Surrogate-model predictions

ML-estimated r2SCAN+rVV10 predicts that the orthorhombic Sb₂S₃(101)/rock-salt LiH(100) interface has an ideal work of separation of 0.38 J m-2.
ML-estimated r2SCAN+rVV10 gives the cubic LaRu₂(110)/hexagonal WC(101̄0) interface an ideal work of separation of 4.35 J m-2.
ML-estimated r2SCAN+rVV10 predicts that the tetragonal Sn(101)/orthorhombic RuSb₂(110) interface (remark: this method failed a lab check: work of separation) has an ideal work of separation of 1.14 J m-2.
ML-estimated r2SCAN+rVV10 predicts that the cubic Fe(110)/chalcopyrite AgAlTe₂(103) interface (remark: this method failed a lab check: work of separation) has an ideal work of separation of 2.01 J m-2.
ML-estimated r2SCAN+rVV10 predicts that the fcc Co(100)/tetragonal MoSi₂(110) interface has an ideal work of separation of 4.25 J m-2.
ML-estimated r2SCAN+rVV10 predicts that CuZn(110) deposited on rock salt-structured VC(110) (remark: this method has passed no lab check, and failed one on pairs that react) has an ideal work of separation of 3.38 J m-2.
ML-estimated r2SCAN+rVV10 predicts that Fm-3m YH2(110) on R3m RbIO3(11-20) (remark: this method failed a lab check: work of separation) has an ideal work of separation of 2.41 J m-2.
ML-estimated r2SCAN+rVV10 gives the cubic NbC(100)/pyrochlore Bi₂Ru₂O₇(100) interface an ideal work of separation of 1.69 J m-2.
ML-estimated r2SCAN+rVV10 gives the tetragonal TlInSe₂(110)/trigonal CaZn₂As₂(101̄1) interface an ideal work of separation of 0.52 J m-2.
ML-estimated r2SCAN+rVV10 predicts that the tetragonal TiSb₂(101)/α-CdP₂(100) interface (remark: this method failed a lab check: work of separation) has an ideal work of separation of 0.91 J m-2.
ML-estimated r2SCAN+rVV10 predicts that the fcc Pd(100)/ε-GaSe(0001) interface (remark: this method failed a lab check: work of separation) has an ideal work of separation of 1.14 J m-2.
ML-estimated r2SCAN+rVV10 gives the rock-salt NdSb(100)/cubic K₂Se(110) interface (remark: this method failed a lab check: work of separation) an ideal work of separation of 0.45 J m-2.